Estimates from a network trained on simulations for materials that may not exist:

- SnSe (Pnma): ML-r²SCAN+rVV10 static dielectric constant 31.4
- K7SrAl8O15N (P-1), at a temperature of 300 K: ML-r²SCAN isotopically pure lattice thermal conductivity 1.81 W/(m K)